Properties predicted by machine learning (not simulated directly)

[ML-r2SCAN+U] MnCaTeO6 (space group No. 163): vibrational free energy F_vib at T = 50 K = 76 meV/atom
[ML-r²SCAN] Ru2Zr (space group No. 227): mean atomic volume = 16 Å³ per atom
[ML-r2SCAN+U shifted to the HSE06 gap] Sc2Ba3O6 (space group No. 139): real part of the refractive index at 589 nm with the electric field perpendicular to c = 2.0
[ML-r²SCAN] MoScSi3 (space group No. 194): imaginary part of the interband dielectric function at 0.5 eV = 36
[ML-r2SCAN+rVV10 shifted to the HSE06 gap] Ge28H16Cu2F8N2O10 (space group P-1): direct absorption onset at α = 10 μm⁻¹ = 3.1 eV
[ML-r2SCAN shifted to the HSE06 gap] SbCo3Hf3F20 (space group No. 176): direct absorption onset at α = 10 μm⁻¹ = 6.5 eV
[ML-r²SCAN] ZnMgPo2O6 (space group No. 15): largest ωLO among the polar modes = 697 cm^-1
[ML-r²SCAN] Na4Ge3S8 (space group C2/c): energy distance from the lowest conduction band to the next = 0.1 eV
[ML-r2SCAN+rVV10] Sr5Sb3F (space group No. 140): vibrational free energy F_vib at T = 298 K = -54 meV/atom
[ML-r²SCAN] Ta3LiO3 (space group No. 221): Fermi velocity vF (rms) = 5.5 ×10⁵ m/s
[ML-HSE06 + SOC] In0.375Al0.625As/In0.4375Al0.5625As0.75P0.25 on InP(001): predicted band gap Eg of In0.4375Al0.5625As0.75P0.25 = 1.7 eV
[ML-r²SCAN] PdNiMg2BaS5 (space group No. 4): mean sound velocity vm = 2.5 km/s